Estimates from a network trained on simulations for real and hypothetical materials.

compound, functional, remark, Young's modulus [GPa]
"amorphous silicon strontium oxynitride (Sr/(Si+Sr) = 0.35, N/(N+O) = 0.8)", ML-r2SCAN+rVV10, a learned potential made the glass, 121
a-Ag0.36Se0.34As0.3, ML-r2SCAN+rVV10, a learned potential made the glass, 35.1
Ta0.58Ga0.42 amorphous alloy, ML-r2SCAN+rVV10, a learned potential made the glass, 150
amorphous Mg67Y33 oxide, ML-r2SCAN+rVV10, a learned potential made the glass, 117
Co0.6B0.35In0.05 amorphous alloy, ML-r2SCAN meta-GGA, a learned potential made the glass; the modulus is about 15% above a fully relaxed glass's, 193
a-Zn0.47Zr0.29Sn0.24O1.53, ML-r2SCAN+rVV10, a learned potential made the glass, 117
Mo0.79Ta0.15Si0.06 amorphous alloy, ML-r2SCAN meta-GGA, a learned potential made the glass; the modulus is about 15% above a fully relaxed glass's, 172
amorphous Si55B25Zr20 oxide, ML-r2SCAN+rVV10, a learned potential made the glass, 57
a-Y0.76Na0.14Ti0.1O1.41, ML-r2SCAN+rVV10, a learned potential made the glass, 101
"amorphous silicon tellurium oxynitride (Te/(Si+Te) = 0.08, N/(N+O) = 0.95)", ML-r2SCAN+rVV10, a learned potential made the glass, 232
a-Lu0.64Ga0.19Si0.17O1.58, ML-r2SCAN+rVV10, a learned potential made the glass, 109
amorphous Zr41Ni35Hf24, ML-r2SCAN meta-GGA, a learned potential made the glass; the modulus is about 15% above a fully relaxed glass's, 80